Rough figures, taken from calculations and perturbed at random

α-Al₂O₃ (R3̄c, rhombohedral), Ge-Ca pair (Ge_Al–Ca_Al)
functional: approximate HSE06
E_b (> 0 is attractive) for p-type limit, E_F = E_v: -0.06 eV

HfZrO₄ (Pc, monoclinic), Y-Al pair (Y_Zr–Al_Hf), alloy in an ordered configuration
functional: approximate HSE06
remark: the host may rearrange around Al_Hf–Y_Zr(0)
E_b (> 0 is attractive) for Al_Hf (q = 0) + Y_Zr (q = 0) ⇌ (Al_Hf–Y_Zr) (q = 0): 1.32 eV

4H-SiC, H-Ga pair (Hᵢ–Ga_Si)
functional: approximate HSE06
E_b (> 0 is attractive) for Ga_Si (q = -1) + Hᵢ (q = -1) ⇌ (Ga_Si–Hᵢ) (q = -2): -0.66 eV

monoclinic HfO₂ (P2₁/c, monoclinic), Sc-Ca pair (Sc_Hf–Ca_Hf)
functional: approximate HSE06
remark: the host may rearrange around Ca_Hf–Sc_Hf(0); the host may rearrange around Ca_Hf(0)
E_b (> 0 is attractive) for Ca_Hf (q = 0) + Sc_Hf (q = 0) ⇌ (Ca_Hf–Sc_Hf) (q = 0): 0.69 eV